At the ML-r²SCAN level, PtIrK₂N (#123) shows an absorptive part of the interband relative permittivity at 2 eV of 7.6.

At the ML-r²SCAN level, CuTi₈C₃N₄ (#174) shows an absorptive part of the interband relative permittivity at 2 eV of 15.1.

According to ML-r²SCAN, Pt₄GaInS₂ (#81) has an absorptive part of the interband relative permittivity at 2 eV of 17.7.

At the ML-r²SCAN level, Zn₄Pt₃InBa₂ (#115) shows an absorptive part of the interband relative permittivity at 2 eV of 15.2.